Crystal  Method  Unrelaxed work of separation W_sep [J/m²]
HfSiS–monolayer MoSSe (S side down) interface  ML-r²SCAN+rVV10  0.3
CuZn (110)–monolayer SnS2 interface  ML-r²SCAN+rVV10  4.7
Cr (110)–monolayer PtSe2 interface  ML-r²SCAN+rVV10  2.2
monolayer Sb2Te3 on Pb(111)  ML-r²SCAN+rVV10  0.4
monolayer MoSi2N4 on Pt(110)  ML-r²SCAN+rVV10  0.7
monolayer HfSe2 on Ni(111)  ML-r²SCAN+rVV10  1.1
Ta (111)–monolayer MoTe2 interface  ML-r²SCAN+rVV10  1.6
W (100)–monolayer arsenene interface  ML-r²SCAN+rVV10  5.2
monolayer α-In2Se3 (tetrahedral In down) on Mg(0001)  ML-r²SCAN+rVV10  1.0
monolayer ZrNCl on In(001)  ML-r²SCAN+rVV10  0.3
VSe2–monolayer phosphorene interface  ML-r²SCAN+rVV10  0.3
In (101)–monolayer GeSe interface  ML-r²SCAN+rVV10  0.5
monolayer Bi2Se3 on Pd(111)  ML-r²SCAN+rVV10  1.6
monolayer PtSe2 on HfTe2  ML-r²SCAN+rVV10  0.2
Ti2CCl2–monolayer MoSe2 interface  ML-r²SCAN+rVV10  0.3
IrO2 (110)–monolayer Sb2Te3 interface  ML-r²SCAN+rVV10  1.4